Estimates, from a fitted model

Each compound, then its ML-estimated band gap [electronvolts]
Tb₀.₉Pr₀.₁I₃, 3.13
BaHg₀.₉₆Zn₀.₀₄SiSe₄, 2.70
Co0.01B0.99 (Pnnm), 1.61
Mg₈Cd₃Te₈Se₃, 2.73
MnCoSb2O6, 2.01
CsBaBr3, 6.43
K2CoS2, 2.23
Eu₃ErS₆, 1.51